# Neural-network predictions for possibly hypothetical materials (not first-principles results)

With ML-r2SCAN+rVV10 with HSE06 band edges, we obtain for Rh(111) on ZrO2(−111) (baddeleyite structure) an n-SBH of 2.03 eV.
With ML-r2SCAN+rVV10 with HSE06 band edges, we obtain for the Sn(100)–Sr-terminated SrHfO₃(101) interface an n-SBH of 2.23 eV.
Calculations on Sb(0001) on TeO2(101) (paratellurite structure) with ML-r2SCAN+rVV10 with HSE06 band edges yield an n-SBH of 1.66 eV.
Calculations on Au(001) on Sr-ended SrHfO3(101) (orthorhombic perovskite structure) with ML-r2SCAN+rVV10 with HSE06 band edges yield an n-SBH of 3.29 eV.
Calculations on the Rh(001)–YAlO₃(001) interface with ML-r2SCAN+rVV10 with HSE06 band edges yield an n-SBH of 3.89 eV.
Calculations on the Ta(110)–ScPO₄(100) interface with ML-r2SCAN+rVV10 with HSE06 band edges yield an n-SBH of 1.90 eV.
Calculations on the Pt₃Sn(111)–LiF(110) interface with ML-r2SCAN+rVV10 with HSE06 band edges yield an n-SBH of 6.30 eV.
Calculations on the CuAu(101)–ScN(001) interface with ML-r2SCAN+rVV10 with HSE06 band edges yield an n-SBH of 0.00 eV.